{"compound": "(40-1)-oriented Nd4ZrON4 surface", "space_group": "C2/m, No. 12", "method": "ML-r²SCAN+rVV10", "surface energy σ [J/m2]": 1.30}
{"compound": "Li3Y4Mo8N9", "space_group": "Pm", "method": "ML-r2SCAN", "B0 [GPa]": 197}
{"compound": "monolayer BiOCl on NiTe2", "method": "ML-r²SCAN+rVV10", "unrelaxed work of separation W_sep [J/m2]": 0.23}
{"compound": "orthorhombic zirconium digermanide (010) on orthorhombic Ba3P4(100)", "method": "ML-r²SCAN+rVV10", "remark": "this method failed a lab check", "interface separation energy [J/m2]": 1.50}
{"compound": "TiRh3/cadmium selenide (0001)", "method": "ML-r2SCAN", "energy per unit interface area [J/m2]": 0.60}
{"compound": "Ca2YCu2Au", "space_group": "P2/m, No. 10", "method": "ML-r2SCAN", "bulk resistivity at room temperature [uOhm cm]": 27.8}
{"compound": "Pb(111) on NaTaO3(120) (orthorhombic perovskite structure)", "method": "ML-r²SCAN+rVV10", "remark": "this method failed a lab check", "work of interfacial separation per unit area [J/m2]": 0.28}
{"compound": "Sn (elemental tin)", "space_group": "I4/mmm, No. 139", "system": "dilute Pt solute", "method": "ML-r2SCAN", "enthalpy of dissolution of the solute from its elemental form [eV]": -0.43}